Estimates, from a fitted model

The ML-estimated bandgap exhibited by Cs2ZnS2 is 3.53 electron-volts.